Zr3NiCoAuNb3 in P-6, no. 174
functional: ML-r2SCAN meta-GGA
absorption of a small sphere in water (400 to 700 nm): 12 μm²/μm³